Machine-learning estimates for materials that may not exist (not calculations):

TaRuInPd [Pmmm] by ML-DFT (r2SCAN) → Debye temperature (ΘD) 303 K
orthorhombic Sr6ZrPoO10 [Ima2] by ML-DFT (r2SCAN) → Debye temperature (ΘD) 382 K